Task: estimate the ML model of a learned potential result for a-Mg0.56Si0.44O1.195N0.163.
Answer: mass density 2.8 g/cc

Task: estimate the ML model of a learned potential result for a-Ga6Sb7Se87.
Answer: mass density 4.4 g/cc

Task: estimate the ML model of a learned potential result for amorphous Ge21Ga66Se13.
Answer: mass density 4.8 g/cc

Q: What does an ML model of a learned potential give for amorphous S95Sc5 oxynitride with 12% N?
A: The mass density is 3.0 g/cc.

Task: estimate the ML model of a learned potential result for amorphous Si51Ta31Mg18 oxynitride with 34% N.
Answer: mass density 4.7 g/cc

Q: What does an ML model of a learned potential give for amorphous As48S11Se33Te8?
A: The mass density is 4.2 g/cc.

Q: What does an ML model of a learned potential give for amorphous 81.7SiO2-18.3Sc2O3 (mol%)?
A: The mass density is 2.6 g/cc.

Q: What does an ML model of a learned potential give for a-Ga23Te41Se36?
A: The mass density is 5.1 g/cc.

Q: What does an ML model of a learned potential give for a-Al0.75Si0.25O0.881N0.496?
A: The mass density is 2.9 g/cc.

Q: What does an ML model of a learned potential give for amorphous 80.2SiO2-13La2O3-6.8TiO2 (mol%)?
A: The mass density is 3.2 g/cc.

Q: What does an ML model of a learned potential give for a-Se12Sb4As6Te78?
A: The mass density is 5.7 g/cc.

Task: estimate the ML model of a learned potential result for a-Si32Se68.
Answer: mass density 3.0 g/cc

Task: estimate the ML model of a learned potential result for a-As15Sb14Te71.
Answer: mass density 5.9 g/cc

Task: estimate the ML model of a learned potential result for a-As42P14Si13Se25Te6.
Answer: mass density 4.0 g/cc

Task: estimate the ML model of a learned potential result for a-Ge20Ga8S55Se17.
Answer: mass density 2.9 g/cc

Task: estimate the ML model of a learned potential result for amorphous As73La27 oxide.
Answer: mass density 4.4 g/cc

Q: What does an ML model of a learned potential give for amorphous La76Si24 oxynitride with 9% N?
A: The mass density is 5.5 g/cc.

Q: What does an ML model of a learned potential give for amorphous 66.3SiO2-20.5Ta2O5-13.3MgO (mol%)?
A: The mass density is 4.1 g/cc.

Task: estimate the ML model of a learned potential result for a-La0.58Si0.42O1.1N0.407.
Answer: mass density 5.1 g/cc

Q: What does an ML model of a learned potential give for amorphous Ta52Si42Ti6 oxynitride with 6% N?
A: The mass density is 4.8 g/cc.

Task: estimate the ML model of a learned potential result for amorphous 89.5SiO2-10.5Al2O3 (mol%).
Answer: mass density 2.2 g/cc

Task: estimate the ML model of a learned potential result for a-As14Ge7Se61Te18.
Answer: mass density 4.5 g/cc

Q: What does an ML model of a learned potential give for amorphous Si13As12S59Se16?
A: The mass density is 2.5 g/cc.

Q: What does an ML model of a learned potential give for amorphous 69.3SiO2-21.6Al2O3-9.2Sc2O3 (mol%)?
A: The mass density is 2.6 g/cc.

Task: estimate the ML model of a learned potential result for a-Ge19As17Ga20Se24Te20.
Answer: mass density 4.9 g/cc

Q: What does an ML model of a learned potential give for amorphous 67.5SiO2-18.5Al2O3-13.9Y2O3 (mol%)?
A: The mass density is 3.0 g/cc.

Task: estimate the ML model of a learned potential result for a-Sb23Ge12Te65.
Answer: mass density 5.8 g/cc

Task: estimate the ML model of a learned potential result for amorphous 86.9SiO2-8.4TiO2-4.7Al2O3 (mol%).
Answer: mass density 2.2 g/cc

Q: What does an ML model of a learned potential give for a-Si0.78Y0.14Ta0.08O1.244N0.484?
A: The mass density is 3.4 g/cc.

Q: What does an ML model of a learned potential give for a-As12Ge13Sb12S53Te10?
A: The mass density is 3.5 g/cc.

Task: estimate the ML model of a learned potential result for amorphous 56.1SiO2-27.3Al2O3-16.5Ta2O5 (mol%).
Answer: mass density 3.6 g/cc

Q: What does an ML model of a learned potential give for a-As46Te29Se25?
A: The mass density is 4.8 g/cc.